At the ML-r2SCAN+rVV10 level, 1L MoS$_{2}$ in contact with ZrSiSe shows a work of separation without relaxation of 0.29 J/m². According to ML-r2SCAN+rVV10, 1L PdSe$_{2}$ in contact with VSe$_{2}$ has a work of separation without relaxation of 0.29 J/m². According to ML-r2SCAN+rVV10, monolayer WSi2N4 on Au(110) has a work of separation without relaxation of 0.51 J/m². At the ML-r2SCAN+rVV10 level, 1L InSe in contact with Mo(110) shows a work of separation without relaxation of 4.13 J/m². According to ML-r2SCAN+rVV10, monolayer GaTe on Tl(0001) has a work of separation without relaxation of 0.37 J/m². According to ML-r2SCAN+rVV10, 1L GeSe in contact with CuZn(110) has a work of separation without relaxation of 1.12 J/m². According to ML-r2SCAN+rVV10, 1L h-BN in contact with Ta$_{2}$Se has a work of separation without relaxation of 0.30 J/m². At the ML-r2SCAN+rVV10 level, monolayer PtS2 on CoSi2(110) shows a work of separation without relaxation of 1.09 J/m². At the ML-r2SCAN+rVV10 level, 1L antimonene in contact with NbN(100) shows a work of separation without relaxation of 1.39 J/m². According to ML-r2SCAN+rVV10, 1L SnO in contact with RuAl(110) has a work of separation without relaxation of 2.01 J/m². According to ML-r2SCAN+rVV10, monolayer ZrS2 on Ta2Se has a work of separation without relaxation of 0.43 J/m². According to ML-r2SCAN+rVV10, 1L Sb$_{2}$Te$_{3}$ in contact with ZrSiS has a work of separation without relaxation of 0.33 J/m². At the ML-r2SCAN+rVV10 level, 1L ZrSe$_{2}$ in contact with Bi(0001) shows a work of separation without relaxation of 0.33 J/m². According to ML-r2SCAN+rVV10, 1L h-BN in contact with Cd(0001) has a work of separation without relaxation of 0.32 J/m². At the ML-r2SCAN+rVV10 level, 1L TiS$_{3}$ in contact with Bi(0001) shows a work of separation without relaxation of 0.35 J/m². At the ML-r2SCAN+rVV10 level, 1L HfS$_{2}$ in contact with Ti(10$\bar{1}$1) shows a work of separation without relaxation of 3.34 J/m². According to ML-r2SCAN+rVV10, monolayer ZrSe2 on Td-MoTe2 has a work of separation without relaxation of 0.27 J/m². At the ML-r2SCAN+rVV10 level, 1L MoSSe (S side down) in contact with Sn(101) shows a work of separation without relaxation of 0.41 J/m². According to ML-r2SCAN+rVV10, 1L PtSe$_{2}$ in contact with Cd(10$\bar{1}$0) has a work of separation without relaxation of 0.50 J/m². At the ML-r2SCAN+rVV10 level, 1L SnSe in contact with Pt(100) shows a work of separation without relaxation of 2.66 J/m². According to ML-r2SCAN+rVV10, 1L MoSe$_{2}$ in contact with PdBi$_{2}$ has a work of separation without relaxation of 0.36 J/m². At the ML-r2SCAN+rVV10 level, 1L SnS$_{2}$ in contact with Ru(10$\bar{1}$1) shows a work of separation without relaxation of 7.18 J/m². According to ML-r2SCAN+rVV10, 1L WSSe (Se side down) in contact with Cu(111) has a work of separation without relaxation of 0.73 J/m². According to ML-r2SCAN+rVV10, monolayer PdSe2 on NiSi2(111) has a work of separation without relaxation of 1.84 J/m².